# Learned estimates of DFT results for possibly hypothetical materials (not simulated directly)

We ran ML-r2SCAN+rVV10 on neutral V_Se in HfSe₂ (#164) (Se-rich conditions) and found that its E_f is 3.9 eV.

When CrAu₁₂Zn₃ (#123) is calculated with ML-DFT-r2SCAN, the formation energy per atom is -0.1 eV atom⁻¹.

When Sn_In in CdInPSe (#160) is calculated with ML-r2SCAN+rVV10 with HSE06 band edges (remark: further charges may be stable), the transition level ε(+/0) measured from the VBM is 1.3 eV.

We ran ML-DFT-r2SCAN on Mg₆RuZn₁₂ (#148) and found that its intraband plasma frequency is 4.1 eV.

When Ho₇Mn₃Co₇Rh₁₃ (#2) is calculated with ML-DFT-r2SCAN, the bulk elastic modulus is 149 GPa.

We ran an ML model of the study of a defect (r2SCAN, against HSE06's band edges, with one trapped carrier's self-interaction removed) on Ga vacancy in Sc2GaRhO6 (R3m) (remark: further charges may be stable) and found that its defect formation energy for a midgap Fermi level, minimized over the allowed atomic chemical potentials is 1.1 eV.

We ran ML-DFT-PBEsol on a BaScPd₄GaSi₃(111) slab (#129) and found that its surface energy per unit area is 1.1 J m-2.

When the (100) surface of SmGeBPO5 (Pnnm) is calculated with ML-DFT-r2SCAN, the surface energy per unit area is 0.3 J m-2.